Estimates from a network trained on simulations for known or invented materials (not simulated directly)

We ran ML-r²SCAN on Cu7AlHf3Si2 [#143] and found that its plasma frequency is 2.24 eV.

When Mo2InO4 [#187] is calculated with ML-r²SCAN, the plasma frequency is 3.46 eV.

When Tm3Cu7B2 [P63/mmc] is calculated with ML-r²SCAN, the plasma frequency is 3.41 eV.

We ran ML-r²SCAN on Ti8BeIn2Co2Ir30 [I4/mmm] and found that its plasma frequency is 3.28 eV.